1. Sr0.5Pb0.5TiO3/YGaO3 heterojunction, pseudomorphic on SrTiO3(001): an ML model of a dielectric-dependent hybrid + spin-orbit coupling (remark: this method failed a lab check) VBO (Sr0.5Pb0.5TiO3 relative to YGaO3) 1.30 eV
2. LuSc3S6 in P21/m: ML-HSE electronic part of the relative permittivity (ε_el) 7.01
3. ScPtRu2 in Fm-3m, (111) surface: ML-RPBE *CO adsorption energy ΔE from RPBE -2.12 eV
4. Zn2SbN3 in Imm2: ML-r²SCAN estimated band-gap energy 0.10 eV
5. BaSbO2At in Cmcm, vanadium-for-Ba substitution: ML-HSE (remark: further charges may be stable) (0/−1) thermodynamic transition level above the valence band edge 2.88 eV
6. 3C-Ag, dilute Si dopant: ML-r²SCAN solution energy relative to the elemental solute 0.88 eV
7. EuZn5 in P6/mmm: ML-r²SCAN estimated band-gap energy 0.00 eV
8. AlGaAs2 channel with an a-Nb0.6Ti0.4O2.3 dielectric: ML-r2SCAN with hybrid band edges (remark: a learned potential made the glass; this method failed a lab check) CBO (Nb0.6Ti0.4O2.3 relative to AlGaAs2) -0.16 eV
9. TmYO2(O2) in C2: ML-HSE (remark: 4f levels left out) estimated band-gap energy 5.82 eV
10. Al3Sc(111) on LiGaO2(100) (β-NaFeO2 structure): ML-r2SCAN+rVV10 with HSE06 band edges barrier height Φ_Bn 1.04 eV
11. Mg3PtAg2 in P-3m1: ML-r²SCAN estimated band-gap energy 0.00 eV
12. BiCd2O2(AsO4) in Cmc21, (130) surface, from the bulk band edges: ML-HSE ionisation energy 7.01 eV